Estimated by a model fitted to DFT

Compound, Functional, Remark, Work of separation [J/m^2]
Fm-3m TaC(100) on Fm-3m KBr(110), ML-predicted r2SCAN+rVV10, this method failed a lab check: work of separation, 0.46
tetragonal Ta2B (101) on orthorhombic La3TaO7 (001), ML-predicted r2SCAN+rVV10, this method failed a lab check: work of separation, 2.94
Im-3m Ta(100) on P42/mnm FeF2(101), ML-predicted r2SCAN+rVV10, this method failed a lab check: work of separation, 2.59
Fd-3m TiW(111) [bcc (111)] on P63/mmc Al5C3N(0001), ML-predicted r2SCAN+rVV10, this method failed a lab check: work of separation, 2.26
fluorite-type NiSi2 (111) on rhombohedral BiFeO3 (11-20), ML-predicted r2SCAN+rVV10, this method failed a lab check: work of separation, 2.08
orthorhombic NiGe (101) on orthorhombic TlF3 (101), ML-predicted r2SCAN+rVV10, this method failed a lab check: work of separation, 2.72
tetragonal ZrO2 (100) on cubic C (110), ML-predicted r2SCAN+rVV10, -, 1.61
TiAl(101) on ThO2(111) (fluorite structure), ML-predicted r2SCAN+rVV10, this method failed a lab check: a work of adhesion's change between two substrates, 1.25
B2 TiRe (100) on tetragonal Mn2Au (001), ML-predicted r2SCAN+rVV10, -, 4.41
cubic SrTl (110) on C49 ZrSi2 (021), ML-predicted r2SCAN+rVV10, -, 1.61
L12 ScRh3 (111) on tetragonal MgF2 (101), ML-predicted r2SCAN+rVV10, this method failed a lab check: work of separation, 0.98
Fe(110) on LaInO3(100) (orthorhombic perovskite structure), ML-predicted r2SCAN+rVV10, this method failed a lab check: a work of adhesion's change between two substrates, 2.08
cubic YMg (100) on rhombohedral KPrO2 (0001), ML-predicted r2SCAN+rVV10, this method failed a lab check: work of separation, 0.28
cubic LaRh2 (111) on monoclinic ZrSe3 (001), ML-predicted r2SCAN+rVV10, this method failed a lab check: work of separation, 1.87
Heusler Co2FeSi (110) on tetragonal NaMgAs (101), ML-predicted r2SCAN+rVV10, this method failed a lab check: work of separation, 1.22
rhombohedral Ni3Se2 (01-12) on tetragonal W5Si3 (110), ML-predicted r2SCAN+rVV10, -, 2.36
Ti(0001) on TaB(111) (CrB structure), ML-predicted r2SCAN+rVV10, "this method has passed no lab check, and failed one on pairs that react", 5.2
rhombohedral B (01-12) on InSe (0001) (P6_3/mmc), ML-predicted r2SCAN+rVV10, -, 1.9
cubic PbTiO3 (100) on cubic AlAs (110), ML-predicted r2SCAN+rVV10, -, 1.14
tetragonal Nb5Te4 (100) on cubic Sr3SnO (100), ML-predicted r2SCAN+rVV10, -, 0.68
cubic LaPt2 (110) on cubic LuS (100), ML-predicted r2SCAN+rVV10, -, 2.2
cubic BaF2 (110) on cubic CsH (110), ML-predicted r2SCAN+rVV10, -, 0.67
cubic Fe (100) on bcc Nb (111), ML-predicted r2SCAN+rVV10, -, 4.5
orthorhombic Pd7Se4 (010) on trigonal ZrTe2 (0001), ML-predicted r2SCAN+rVV10, -, 0.97